Estimated by a model fitted to DFT

Calculations on the potassium–tin complex (K_Si–Sn_Si) in beta-Si3N4 with estimated hybrid DFT (HSE06) yield a binding energy (positive if they attract) (K_Si(-2) + Sn_Si(0) → K_Si–Sn_Si(-2)) of 0.28 eV. Calculations on migration of the vanadium interstitial in monoclinic ZrO2 (+3 charge state) with ML-predicted hybrid DFT (HSE06) yield a migration barrier of 2.28 eV. With ML-estimated hybrid DFT (HSE06), we obtain for O on C's site next to Sn on Si's site in 4H-SiC [P63mc] a binding energy (positive if they attract) (between neutral defects) of 1.14 eV. Calculations on the lutetium–sulfur complex (Lu_B–S_N) in cubic BN with ML-hybrid DFT (HSE06) (remark: shallow levels aren't counted) yield a transition level below conduction band (+1/0) of 0.28 eV.